Predictions of a model fitted to DFT for possibly hypothetical materials

formula  space group  theory  modulus of rigidity (G) [GPa]
Mg3CaPdO6  R-3c  ML-DFT (r2SCAN)  76